Machine-learning estimates, not calculations

| crystal | theory | remark | work of separation [J/m²] |
|---|---|---|---|
| hexagonal YSi$_{2}$(10$\bar{1}$1)/Nb$_{2}$O$_{5}$(100) junction | ML-predicted r²SCAN+rVV10 | this method failed a lab check: work of separation | 1 |
| WSi$_{2}$(110)/CuBS$_{2}$(101) junction | ML-predicted r²SCAN+rVV10 | this method failed a lab check: work of separation | 1.8 |
| Fm-3m DyH2(111) on Pmn21 Cu2CdSiS4(010) | ML-predicted r²SCAN+rVV10 | this method failed a lab check: work of separation | 1.2 |
| Pd$_{2}$Si(11$\bar{2}$1)/Sr$_{3}$P$_{2}$O$_{8}$(0001) junction | ML-predicted r²SCAN+rVV10 | this method failed a lab check: work of separation | 0.7 |
| Be(0001)/CaO(110) (rock salt type) | ML-predicted r²SCAN+rVV10 | this method failed a lab check: a work of adhesion's change between two substrates | 1.8 |
| I41md NbAs(001) on Pm-3m MgAg(100) | ML-predicted r²SCAN+rVV10 | - | 2.6 |
| V$_{3}$B$_{4}$(001)/Ta$_{2}$B(001) junction | ML-predicted r²SCAN+rVV10 | - | 6.2 |
| MoP(0001)/Na$_{2}$HgO$_{2}$(001) junction | ML-predicted r²SCAN+rVV10 | this method failed a lab check: work of separation | 2.9 |
| Zn$_{2}$SnO$_{4}$(010) [spinel (110)]/B$_{6}$P(10$\bar{1}$1) junction | ML-predicted r²SCAN+rVV10 | - | 3.3 |
| In$_{4}$Sn$_{3}$O$_{12}$(01$\bar{1}$)/PtS$_{2}$(0001) junction | ML-predicted r²SCAN+rVV10 | - | 0.5 |
| Ni$_{2}$Si(001)/Mo(110) junction | ML-predicted r²SCAN+rVV10 | - | 4.9 |
| MoC(11$\bar{2}$0)/Ru$_{2}$Si(010) junction | ML-predicted r²SCAN+rVV10 | - | 4.3 |
| Cu$_{3}$Ge(100)/PtTe(0001) junction | ML-predicted r²SCAN+rVV10 | - | 1.1 |
| AgMg(110)/MoO$_{2}$($\bar{1}$01) (tugarinovite type) | ML-predicted r²SCAN+rVV10 | this method has passed no lab check, and failed one on pairs that react | 1.8 |
| SrCaSi(100)/SrS(100) junction | ML-predicted r²SCAN+rVV10 | - | 0.7 |
| Fm-3m Co2FeAl(100) on Cmcm BaCu4S3(010) | ML-predicted r²SCAN+rVV10 | this method failed a lab check: work of separation | 1.8 |
| Tm(10$\bar{1}$1)/V$_{3}$B$_{4}$(112) junction | ML-predicted r²SCAN+rVV10 | - | 3.6 |
| NbB$_{2}$(0001)/PtIn$_{2}$(111) junction | ML-predicted r²SCAN+rVV10 | - | 3 |
| WSi$_{2}$(001)/hexagonal MoTe$_{2}$(0001) junction | ML-predicted r²SCAN+rVV10 | this method failed a lab check: work of separation | 0.6 |
| Cmc21 HfGeTe4(010) on Fm-3m Na2S(110) | ML-predicted r²SCAN+rVV10 | - | 0.2 |
| Fm-3m Cu(100) on Pa-3 PdSb2(100) | ML-predicted r²SCAN+rVV10 | - | 1.9 |
| Pnma LaRhO3(100) on Pnma YScO3(100) | ML-predicted r²SCAN+rVV10 | - | 3.4 |
| Ba$_{2}$PbO$_{4}$(001)/AgSbF$_{6}$(100) junction | ML-predicted r²SCAN+rVV10 | - | 1 |
| Lu(10$\bar{1}$1)/PbTe(100) junction | ML-predicted r²SCAN+rVV10 | this method failed a lab check: work of separation | 2.3 |